Surrogate-model predictions

At the ML-estimated DFT-HSE06 level, a hafnium–sulfur defect pair (Hf$_{In}$–S$_{O}$) in InGaZnO$_{4}$ (IGZO) (space group No. 10) (long-range-ordered alloy) (remark: shallow levels aren't counted) shows a trap depth E$_{c}$ − E$_{t}$ (5+/3+) of 2.68 eV. At the ML-predicted DFT-HSE06 level, a nitrogen–silicon defect pair (N$_{Si}$–Si$_{i}$) in Si (silicon) (remark: shallow levels aren't counted) shows a trap depth E$_{c}$ − E$_{t}$ (+/-) of 0.48 eV. According to estimated DFT-HSE06, a vacancy of Sr next to interstitial Ni in tetragonal SrTiO3 (space group I4/mcm) (remark: shallow levels aren't counted) has a trap depth E$_{c}$ − E$_{t}$ (0/-) of 1.47 eV. At the surrogate DFT-HSE06 level, a sulfur–titanium defect pair (S$_{C}$–Ti$_{C}$) in C (carbon) (space group No. 227) (remark: shallow levels aren't counted) shows a trap depth E$_{c}$ − E$_{t}$ (0/-) of 0.96 eV. At the estimated DFT-HSE06 level, a lithium–vacancy defect pair (Li$_{Al}$–V$_{O}$) in α-alumina (space group No. 167) (remark: shallow levels aren't counted) shows a trap depth E$_{c}$ − E$_{t}$ (0/-) of 3.48 eV. At the estimated DFT-HSE06 level, Si on W's site next to interstitial C in 2H-WS2 (space group P63/mmc) (remark: shallow levels aren't counted) shows a trap depth E$_{c}$ − E$_{t}$ (0/-) of 0.06 eV. According to ML-DFT-HSE06, a silicon–vacancy defect pair (Si$_{Ca}$–V$_{F}$) in fluorite calcium fluoride (remark: shallow levels aren't counted) has a trap depth E$_{c}$ − E$_{t}$ (3+/+) of 3.56 eV. According to estimated DFT-HSE06, a boron–calcium defect pair (B$_{La}$–Ca$_{La}$) in rhombohedral perovskite lanthanum aluminate (remark: shallow levels aren't counted) has a trap depth E$_{c}$ − E$_{t}$ (3+/2+) of 5.3 eV. At the surrogate DFT-HSE06 level, a lithium–potassium defect pair (Li$_{Zr}$–K$_{i}$) in HfZrO$_{4}$ (HZO) (space group No. 7) (long-range-ordered alloy) (remark: shallow levels aren't counted) shows a trap depth E$_{c}$ − E$_{t}$ (0/2-) of 4.11 eV. At the ML-estimated DFT-HSE06 level, a calcium–germanium defect pair (Ca$_{Ge}$–Ge$_{i}$) in alpha-quartz germanium dioxide (remark: shallow levels aren't counted) shows a donor ionization energy (+/0) of 3.42 eV. At the ML-predicted DFT-HSE06 level, a strontium–tellurium defect pair (Sr$_{La}$–Te$_{O}$) in hexagonal lanthanum oxide (remark: shallow levels aren't counted) shows a trap depth E$_{c}$ − E$_{t}$ (-/3-) of 0.06 eV. According to ML-DFT-HSE06, a phosphorus–tungsten defect pair (P$_{Si}$–W$_{C}$) in 4H-silicon carbide (space group No. 186) (remark: shallow levels aren't counted) has a trap depth E$_{c}$ − E$_{t}$ (3+/2+) of 2.24 eV. At the ML-estimated DFT-HSE06 level, a selenium–titanium defect pair (Se$_{O}$–Ti$_{Ce}$) in ceria (CeO$_{2}$) (space group No. 225) (remark: shallow levels aren't counted) shows a trap depth E$_{c}$ − E$_{t}$ (4+/2+) of 2.38 eV. According to ML-DFT-HSE06, a vacancy–potassium defect pair (V$_{Zn}$–K$_{i}$) in ZnO (zinc oxide) (remark: shallow levels aren't counted) has a donor ionization energy (+/0) of 2.36 eV. According to ML-predicted DFT-HSE06, In on B's site next to Se on N's site in BN (space group F-43m) (remark: shallow levels aren't counted) has a trap depth E$_{c}$ − E$_{t}$ (+/-) of 0.53 eV. According to estimated DFT-HSE06, a tungsten–gallium defect pair (W$_{Ga}$–Ga$_{i}$) in β-gallium oxide (space group No. 12) (remark: shallow levels aren't counted) has a donor ionization energy (+/0) of 0.16 eV.